Within ML-r2SCAN meta-GGA, Va_{Mg}⁰ in Mg2 O6 Tl1 V1 [Cmcm, No. 63] (Mg-rich limit) is found to have an E_form of 9.32 eV.
K1 S6 Sr1 Ta1 Ti1 [F-43m, No. 216] was studied in ML-DD-RSH-CAM with spin-orbit coupling, where its estimated Eg equals 0.81 eV.
Within ML-r²SCAN+rVV10 with HSE06 band edges, Pd(001) on CaWO4(112) (scheelite structure) is found to have a φBn of 1.91 eV.
The lead–selenium anti-site defect pair in Al1 H2 Pb1 Se3 [P2₁/c, No. 14] (charge: 0) was studied in ML-r2SCAN meta-GGA, where its total energy change on exchanging the positions of two nearby atoms equals 3.13 eV.
The (001) surface plane of Ac1 H1 Li1 N1 [P4/nmm, No. 129] was studied in an ML model of the study of adsorption in HSE06+D4 (starting from r²SCAN+rVV10's structures), where its COOH adsorption energy (HSE06+D4) equals -1.15 eV.
Within ML-r2SCAN meta-GGA, O8 Te1 W1 Zr1 [P1, No. 1] is found to have a formation enthalpy of -2.18 eV/atom.
the In₀.₁₈₇₅Ga₀.₈₁₂₅As–In₀.₁₈₇₅Al₀.₈₁₂₅P heterointerface, (001) orientation, at the in-plane lattice constant of GaSb was studied in ML-HSE06 + spin-orbit coupling (remark: this method failed a lab check), where its barrier height for holes going from the first layer to the second layer equals 0.60 eV.
a cubic scandium trialuminide (100) contact on monoclinic vanadium pentoxide (001) was studied in ML-r²SCAN+rVV10 with HSE06 band edges (remark: this method failed a lab check), where its φBn equals 0.20 eV.
Sn1 Ta1 Ti1 Zn1 [Cccm, No. 66] was studied in ML-r2SCAN meta-GGA, where its formation enthalpy equals -0.16 eV/atom.
Within ML-r²SCAN+rVV10, gallium telluride monolayer in contact with gallium(010) is found to have an ideal work of separation (unrelaxed) of 0.41 J/m².
Within ML-r²SCAN+rVV10 with HSE06 band edges, cubic ceria(110) grown on tetragonal cadmium tin arsenide (110), fit 2 is found to have a barrier height for holes going from the film to the substrate of -2.51 eV.
Within ML-HSE06 + spin-orbit coupling, Al0.125Ga0.875As/InAs on Si0.25Ge0.75(001) (remark: this method failed a lab check) is found to have a barrier height for electrons going from the first layer to the second layer of -0.67 eV.